# Approximate values from a learned model

LaCoGe₃ (I4mm, No. 107) | ML-r²SCAN | logarithmic volume derivative of the magnetic moment: 5.62
InCo2Ga2N (I4/mmm) | ML-r²SCAN | logarithmic volume derivative of the magnetic moment: 3.48
MgCr₈Co₂CuO₁₆ (I4̄m2, No. 119) | ML-r2SCAN+U | logarithmic volume derivative of the magnetic moment: 0.21
LiRuZnSb (Cmcm, No. 63) | ML-r²SCAN | logarithmic volume derivative of the magnetic moment: 4.47
Zr₂Ni₃CuAl₂ (P2/m, No. 10) | ML-r²SCAN | logarithmic volume derivative of the magnetic moment: 2.44
V3Cu2Ni5P6O29 (P-1) | ML-r2SCAN+U | logarithmic volume derivative of the magnetic moment: 0.08
Cu₂WO₅ (C2/m, No. 12) | ML-r²SCAN | logarithmic volume derivative of the magnetic moment: 0.04
La6IrAg2 (P21/c) | ML-r²SCAN | logarithmic volume derivative of the magnetic moment: 2.83